Values estimated by a neural network for known or invented materials:

compound; space group; system; theory; remark; result
copper(001)/orthorhombic perovskite-structured lanthanum gallate (010) stack; -; -; ML-r²SCAN+rVV10 with HSE06 band edges; -; electron barrier height 2.84 eV
USe4O8; C2/c; at a temperature of 300 K; ML-r²SCAN+U; -; lattice thermal conductivity κl in the absence of isotopic disorder 1.50 W m⁻¹ K⁻¹
melt-quenched amorphous Bi2O3–TiO2–GeO2 (32.5 mol% Bi2O3, 41.1 mol% TiO2, 26.5 mol% GeO2); -; -; ML-r²SCAN+rVV10; a learned potential made the glass; ρ 6.65 g/cm^3
melt-quenched amorphous Al2O3–HfO2–B2O3 (67.2 mol% Al2O3, 27.6 mol% HfO2, 5.2 mol% B2O3); -; -; ML-r²SCAN+rVV10; a learned potential made the glass; ρ 4.44 g/cm^3
palladium bismuth selenide Pd2BiSe; Pmma; -; ML-r2SCAN; -; estimated E_gap 0.00 eV
CuPd(110)/scheelite-structured strontium molybdate (001) stack; -; -; ML-r²SCAN+rVV10 with HSE06 band edges; -; electron barrier height 1.20 eV
Cs2KTa3O12B2; Cm; -; ML-PBE0; -; formation energy per atom -2.73 eV atom⁻¹
CuSi8As8S7; P1; -; ML-r²SCAN+rVV10; -; ħω_p 1.21 eV
intermetallic ZrIrZn; Pnma; -; ML-PBEsol; -; bulk modulus 168 GPa
intermetallic CaPdSn; P-62c; -; ML-r2SCAN; -; ħω_p 3.36 eV
sodium indium ruthenium oxide NaIn4Ru3O14; C2; (1 1 1)-oriented surface; ML-r2SCAN; -; valence band maximum below the vacuum level 5.94 eV
SnW2Se6; P3; (01-11) surface; ML-r2SCAN; -; surface energy σ 0.42 J m⁻²